LiIn4P3TeS [#9] by ML-r²SCAN -> electron polaron effective mass 0.132 mₑ
BiBrCl4 [#15] by ML-r2SCAN+rVV10 -> formation energy per atom including spin-orbit coupling -0.74 eV per atom
H15C13Br2O3F [#121] by ML-r2SCAN+rVV10 shifted to the HSE06 gap -> birefringence Δn at long wavelengths 0.108
HfCoB2 [Pnma] by ML-r²SCAN -> vibrational free energy F_vib at T = 50 K 71.4 meV per atom
Nb2AlSn [#160] by ML-r²SCAN -> stiffness coefficient c13 89 GPa
Mg14NiCdO16 [#47], at T = 300 K by ML-r2SCAN+U -> heat-capacity-weighted anharmonic linewidth-to-frequency ratio in percent 1.12
Y5Hf12In2Fe2Sn2 [#139] by ML-r²SCAN -> transverse acoustic velocity 2.15 km s⁻¹
Hf4Zr8C3Se3 [#194], (10-10) face by ML-r²SCAN -> direction-averaged surface stress (tensile positive) 1.68 N/m
Ca6ScAu2 [#136] by ML-r²SCAN -> reflectance at 633 nm 69.1 %
SrCuZn2Sn [I4mm] by ML-r²SCAN -> interband part of Im ε(ω) at a photon energy of 1 eV 15.3
AgMg2InS4 [#121], at T = 300 K by ML-r2SCAN+rVV10 -> percentage share of four-phonon interactions in the scattering of heat-conducting phonons 23.3
Rb2HfI2Cl4 [#139] by ML-r2SCAN+rVV10 shifted to the HSE06 gap -> η_max of an ideal 0.5 μm thick solar cell (direct transitions only) 0.0 %
Sr2SmNbO6 [#225] by ML-r²SCAN -> hole DOS mass mdh 7.1 mₑ
Rb3Ga2AlTe6 [#119] by ML-r2SCAN+rVV10 -> elastic modulus 31.5 GPa
Sc3Rh2In [#123] by ML-r²SCAN -> stiffness coefficient c11 182 GPa
W3Nb2Sc [#123] by ML-r²SCAN -> CIELAB lightness 79.1
strontium stannate (001) grown on indium tantalate (110) by ML-r2SCAN+rVV10 -> dipole potential step across the interface -0.41 eV
RbCdCl3 [#62] by ML-r2SCAN+rVV10 and r2SCAN -> electron polaron effective mass 0.87 mₑ
Sr2LuGaO5 [#36] by ML-r2SCAN+rVV10 -> estimated minimum direct band gap with spin-orbit coupling 3.59 eV
ScMnAu4Ga2 [#123] by ML-r²SCAN -> interband part of Im ε(ω) at a photon energy of 1 eV 39.4
La4Cd12B6Mo2S3O42 [#2] by ML-r2SCAN + spin-orbit coupling -> spin splitting of the valence band 0.00 meV
ZrSn2S6 [#15] by ML-r²SCAN -> conduction-band Fröhlich electron–phonon coupling constant 1.64
Ba(OCN)2 [#15] by ML-r²SCAN -> total integrated IR intensity 5566 km/mol
BiHgSe2I [#12] by ML-r2SCAN + spin-orbit coupling -> k-linear spin-splitting coefficient of the valence band 0.0000 eV Å